# Machine-learning estimates for possibly hypothetical materials (not simulated directly)

With ML-r²SCAN, we obtain for magnesium germanium oxide glass (Mg0.52Ge0.48O1.48) (remark: a learned potential made the glass) a static dielectric constant of 9.5.

Calculations on TaBa2K3O6 in C2/m with ML-r2SCAN+U yield a CBM effective mass of 0.74 mₑ.

Calculations on ZrCoB in Pmmm with ML-r²SCAN yield a formation energy per atom of -0.53 eV per atom.

Calculations on the Fm-3m LiH (100)/Fm-3m Cu (110) interface with ML-r2SCAN+rVV10 (remark: this method failed a lab check) yield a work of separation W_sep of 1.45 J/m^2.